Machine-learning estimates, not calculations

- TiAl(101) on top of Li$_3$PO$_4$(010): surrogate r2SCAN+rVV10 (remark: this method failed a lab check: a work of adhesion's change between two substrates) work of separation 0.87 J/m²
- cubic RuTe$_2$(110)/orthorhombic OsSb$_2$(110) stack: surrogate r2SCAN+rVV10 work of separation 1.69 J/m²
- rhombohedral Ba$_3$P$_2$O$_8$(0001)/monoclinic Nb$_2$O$_5$(100) stack: surrogate r2SCAN+rVV10 work of separation 0.42 J/m²
- Pm-3m NiAl(110) on Amm2 BaTiO3(100): surrogate r2SCAN+rVV10 (remark: this method failed a lab check: work of separation) work of separation 1.69 J/m²
- tetragonal Ta$_5$Ge$_3$(110)/orthorhombic TiGe$_2$(001) stack: surrogate r2SCAN+rVV10 work of separation 3.8 J/m²
- cubic PtP$_2$(110)/monoclinic Al$_2$O$_3$(100) stack: surrogate r2SCAN+rVV10 work of separation 0.35 J/m²
- hexagonal Hf$_2$S(10$\bar{1}$2)/cubic HfRu(110) stack: surrogate r2SCAN+rVV10 work of separation 3.76 J/m²
- Tl(0001) on top of LaGaO$_3$(120): surrogate r2SCAN+rVV10 (remark: this method failed a lab check: a work of adhesion's change between two substrates) work of separation 0.65 J/m²
- tetragonal Ta$_5$Si$_3$(101)/orthorhombic Fe$_3$Al$_2$Si$_4$(010) stack: surrogate r2SCAN+rVV10 work of separation 4.11 J/m²
- cubic LaMg$_3$(100)/cubic Au(100) stack: surrogate r2SCAN+rVV10 work of separation 3.01 J/m²
- CuZn(110) on Re-ended ReB2(0001) (rhenium diboride structure): surrogate r2SCAN+rVV10 (remark: this method has passed no lab check, and failed one on pairs that react) work of separation 3.95 J/m²
- cubic LuMg(111)/hexagonal Ru(10$\bar{1}$1) stack: surrogate r2SCAN+rVV10 work of separation 3.85 J/m²